Surrogate-model predictions

cubic rubidium telluride (111) with a trigonal Hf2N2S(0001) overlayer
functional: estimated r2SCAN+rVV10
work of separation per unit area: 0.27 J/m²

P42/mnm TaO2(110) on Fm-3m Co2FeAl(100)
functional: estimated r2SCAN+rVV10
work of separation per unit area: 2.14 J/m²

orthorhombic ditungsten carbide (101) with a delafossite PtCoO2(01-12) overlayer
functional: estimated r2SCAN+rVV10
work of separation per unit area: 3.27 J/m²

Cmc21 Rb2Se3(010) on Pbca ZnSb(100)
functional: estimated r2SCAN+rVV10
work of separation per unit area: 0.31 J/m²

monoclinic indium tantalate (010) with a hexagonal LaZn5(0001) overlayer
functional: estimated r2SCAN+rVV10
remark: this method failed a lab check: work of separation
work of separation per unit area: 1.83 J/m²

marcasite-type osmium diantimonide (110) with a cubic lanthanum aluminate (110) overlayer
functional: estimated r2SCAN+rVV10
work of separation per unit area: 0.62 J/m²

cubic barium stannate (100) with a hexagonal YCu5(0001) overlayer
functional: estimated r2SCAN+rVV10
remark: this method failed a lab check: work of separation
work of separation per unit area: 3.04 J/m²

Be(0001) on LaScO3(100) (orthorhombic perovskite structure)
functional: estimated r2SCAN+rVV10
remark: this method failed a lab check: a work of adhesion's change between two substrates
interface separation energy: 1.36 J/m²

palladium(111) on top of ditantalum silicide (101)
functional: estimated r2SCAN+rVV10
remark: this method has passed no lab check, and failed one on pairs that react
interface separation energy: 4.7 J/m²

δ-Ni2Si(100) with an orthorhombic platinum monogermanide (001) overlayer
functional: estimated r2SCAN+rVV10
work of separation per unit area: 2.82 J/m²

hexagonal NbAu2(10-10) with an orthorhombic scandium monosilicide (001) overlayer
functional: estimated r2SCAN+rVV10
work of separation per unit area: 3.43 J/m²

Pm-3n Nb3Sn(110) on Fd-3m LaPt2(110)
functional: estimated r2SCAN+rVV10
work of separation per unit area: 4.65 J/m²

P-6m2 ZrTe(11-20) on P-3m1 BaMg2P2(0001)
functional: estimated r2SCAN+rVV10
remark: this method failed a lab check: work of separation
work of separation per unit area: 1.09 J/m²

Pm-3n Nb3Au(100) on P4/mmm FePt(001)
functional: estimated r2SCAN+rVV10
work of separation per unit area: 5.09 J/m²

orthorhombic strontium zirconate (101) with a cubic potassium tantalate (100) overlayer
functional: estimated r2SCAN+rVV10
work of separation per unit area: 1.24 J/m²

Fm-3m Ir2P(100) on I41/amd MoB(001)
functional: estimated r2SCAN+rVV10
work of separation per unit area: 5.69 J/m²

Ag(001) on VSi-ended V3Si(001) (A15 structure)
functional: estimated r2SCAN+rVV10
remark: this method has passed no lab check, and failed one on pairs that react
interface separation energy: 2.58 J/m²

Ru(0001) on ScPO4(100) (zircon structure)
functional: estimated r2SCAN+rVV10
remark: this method failed a lab check: a work of adhesion's change between two substrates
interface separation energy: 0.85 J/m²

orthorhombic Rb2PtS2(001) with a cubic strontium selenide (100) overlayer
functional: estimated r2SCAN+rVV10
work of separation per unit area: 0.27 J/m²

cubic barium zirconate (100) with a half-Heusler TaRuSb(110) overlayer
functional: estimated r2SCAN+rVV10
work of separation per unit area: 1.66 J/m²

P63mc Ru7B3(0001) on P63/mmc Er(0001)
functional: estimated r2SCAN+rVV10
work of separation per unit area: 4.76 J/m²

cubic SiGe(110) with a tetragonal barium titanate (100) overlayer
functional: estimated r2SCAN+rVV10
work of separation per unit area: 1.12 J/m²

rhombohedral LaCuO2(01-12) with an orthorhombic ruthenium diantimonide (110) overlayer
functional: estimated r2SCAN+rVV10
work of separation per unit area: 0.59 J/m²

cubic iron monosilicide (100) with a cubic MgAu(110) overlayer
functional: estimated r2SCAN+rVV10
remark: this method failed a lab check: work of separation
work of separation per unit area: 2.46 J/m²